# Neural-network predictions for materials that may not exist

Rb3GaTe3 (space group C2/m) was studied in ML-r2SCAN+rVV10, where its mean electron effective mass equals 0.73 m_e.
Within ML-r2SCAN+rVV10, Pb$_5$SnSe$_6$ (space group C2/m, #12) is found to have a mean electron effective mass of 0.149 m_e.
Sr$_3$Sm$_2$Cu$_2$PtO$_{10}$ (space group C2/m, #12) was studied in ML-DFT (r2SCAN), where its mean electron effective mass equals 15.6 m_e.
C$_5$H$_4$N$_2$O$_5$Ca (space group P2$_1$/c, #14) was studied in ML-r2SCAN+rVV10, where its mean electron effective mass equals 6.0 m_e.
RhAsP (space group P2$_1$/c, #14) was studied in ML-DFT (r2SCAN), where its mean electron effective mass equals 0.81 m_e.
Within ML-DFT (r2SCAN), PtNb$_3$(PO$_4$)$_6$ (space group R3, #146) is found to have a mean electron effective mass of 10.0 m_e.
BaMg$_2$(PO$_4$)$_2$ (space group R$\bar{3}$m, #166) was studied in ML-DFT (r2SCAN), where its mean electron effective mass equals 0.50 m_e.
Within ML-HSE06 with spin-orbit coupling where it matters, Pr$_3$YAl$_4$O$_{12}$ (space group R32, #155) is found to have a mean electron effective mass of 0.85 m_e.
SrCeAg$_2$Br$_8$ (space group P$\bar{1}$, #2) was studied in ML-r2SCAN+rVV10, where its mean electron effective mass equals 42 m_e.
Within ML-DFT (r2SCAN), RbNdCoO$_3$ (space group C2/m, #12) is found to have a mean electron effective mass of 1.45 m_e.
Bi2SiTeO8 (space group P-1) was studied in ML-r2SCAN+rVV10, where its mean electron effective mass equals 0.84 m_e.
Within ML-r2SCAN+rVV10, Cs$_7$Th$_4$TlBr$_{17}$Cl$_7$ (space group P2$_1$, #4) is found to have a mean electron effective mass of 16.2 m_e.